Surrogate-model predictions

| formula | functional | remark | W_sep [J m-2] |
|---|---|---|---|
| cubic SrTl(110) grown on trigonal neodymium oxyselenide (0001) | ML-predicted r²SCAN+rVV10 | this method failed a lab check: work of separation | 0.77 |
| trigonal titanium diselenide (0001) grown on body-centered cubic silver phosphate (110) | ML-predicted r²SCAN+rVV10 | this method failed a lab check: work of separation | 0.63 |
| bct indium(001) grown on triclinic HZO(001) [baddeleyite (001)] | ML-predicted r²SCAN+rVV10 | this method failed a lab check: work of separation | 0.58 |
| 3C-Ag(111) grown on orthorhombic Ca₃VN₃(001) | ML-predicted r²SCAN+rVV10 | this method failed a lab check: work of separation | 1.48 |
| cubic antiperovskite Na₃OCl(100) grown on orthorhombic ruthenium diarsenide (101) | ML-predicted r²SCAN+rVV10 | - | 1.37 |
| tetragonal pentamolybdenum trisilicide (101) grown on rhombohedral indium borate (10-11) | ML-predicted r²SCAN+rVV10 | this method failed a lab check: work of separation | 2.18 |
| tetragonal TiGa₃(112) grown on anti-ThCr2Si2-type Gd₂BiO₂(101) | ML-predicted r²SCAN+rVV10 | - | 1.47 |
| monoclinic CuAl(001) grown on monoclinic Ni₃Sn₄(001) | ML-predicted r²SCAN+rVV10 | - | 2.94 |
| hexagonal vanadium diboride (10-11) grown on hexagonal tantalum disulfide (0001) | ML-predicted r²SCAN+rVV10 | - | 1.02 |
| antifluorite diiridium phosphide (100) grown on tetragonal SrCu₂O₂(100) | ML-predicted r²SCAN+rVV10 | this method failed a lab check: work of separation | 2.12 |
| tetragonal Ti₄O₅(101) grown on hexagonal cobalt(10-10) | ML-predicted r²SCAN+rVV10 | - | 4.18 |
| cubic cobalt monosilicide (100) grown on MAX-phase Ti₂GaN(0001) | ML-predicted r²SCAN+rVV10 | - | 4.72 |
| P63/mmc NbSe2(0001) on Cmcm CrB(021) | ML-predicted r²SCAN+rVV10 | - | 2.63 |
| Im-3m Fe(110) on F-43m GaAs(110) | ML-predicted r²SCAN+rVV10 | this method failed a lab check: work of separation | 2.27 |
| hexagonal close-packed lutetium(0001) grown on trigonal InSiTe₃(0001) | ML-predicted r²SCAN+rVV10 | this method failed a lab check: work of separation | 1.81 |
| B2 NdCd(110) grown on trigonal calcium iodide (0001) | ML-predicted r²SCAN+rVV10 | this method failed a lab check: work of separation | 0.29 |